Be2(BO3)F in Pnma by ML-r2SCAN -> isochoric specific heat at 298 K 1.0 J/(g K)
Sr4Zn2Ni3O9 in Fm-3m by ML-HSE06 -> net moment 0.00 μB/atom
B6As in R-3m by ML-r2SCAN -> vibrational free energy (298 K) 112 meV/atom
KSrBiCl6 in P-31c by ML-r²SCAN+rVV10 shifted to the HSE06 gap -> direct absorption at 589 nm 0 per μm
Lu4NbCo3C4 in P-4m2 by ML-PBEsol -> volume 14 Å³/atom
Sn9F8O in P2_1/c by ML-r²SCAN + SOC -> conduction spin splitting coefficient α 0.000 eV Å
TiN(001) on LiAlO2(100) (γ-LiAlO2 structure) by ML-r²SCAN+rVV10 (remark: this method failed a lab check) -> contact angle 124 degrees
Sr2Ca5TiAl2N8 in C2 by ML-r2SCAN -> zero point energy 62 meV/atom
BrO3 in P-1 by ML-r²SCAN+rVV10 and r²SCAN -> electron polaron mass 3.9 m_e
Ti2CuCdF6 in F222 by ML-r²SCAN shifted to the HSE06 gap -> birefringence at 589 nm 0.3
MgHfPt in P4/nmm by ML-r2SCAN -> interband ε2 (1.5 eV) 19
HfMnRh2 in Pmmm by ML-r2SCAN -> interband ε2 (2 eV) 21